Values estimated by a neural network for materials that may not exist (not first-principles results).

| Crystal | Space group | System | Theory | Energy of oxygen adsorption with the revised Perdew–Burke–Ernzerhof (RPBE) functional [eV] |
|---|---|---|---|---|
| hafnium titanium silicide HfTiSi2 | Pmc21 | (100) face | ML-RPBE | -1.60 |